# A fitted model's guesses for possibly hypothetical materials (not first-principles results)

At the ML-r2SCAN meta-GGA level, monoclinic C5H5N3O (space group P2/c, monoclinic) (remark: without LO-TO splitting) shows a top optical phonon of 3371 cm-1.